Sr2NiRhIn4 (Amm2) / ML-r²SCAN / resistivity times mean free path along best axis 15 ×10⁻¹⁶ Ω m²
Ni9TaY2 (P4/mmm, No. 123) / ML-r²SCAN / resistivity times mean free path along best axis 24 ×10⁻¹⁶ Ω m²